Calculated results with some random noise added

Calculations on a Ti atom occupying an In site beside a Si_In substitution in c-In2O3 with approximate HSE06 yield a binding energy evaluated at mid-gap of -0.15 eV. Calculations on F on O's site next to Ga on Zn's site in wurtzite ZnO in P63mc with approximate HSE06 yield a binding energy (positive if they attract) (Fermi level at mid-gap) of -1.09 eV. With approximate HSE06, we obtain for a Mg atom occupying a Zn site next to a F atom at an interstitial site in crystalline InGaZnO4, with Ga and Zn ordered in rows (remark: Mg_Zn–F_i(+1) can rearrange into a lower defect; Mg_Zn–F_i can rearrange into a lower defect; the host may rearrange around Mg_Zn–F_i(+1); F_i(+1) can rearrange into a lower defect; F_i can rearrange into a lower defect) a charge-conserving binding energy for Mg_Zn(0) + F_i(+1) → Mg_Zn–F_i(+1) of 0.4 eV. With approximate HSE06, we obtain for Y on La's site next to a vacancy of O in hexagonal La2O3 a binding energy (positive if they attract) (Y_La(0) + v_O(0) → Y_La–v_O(0)) of 0.23 eV.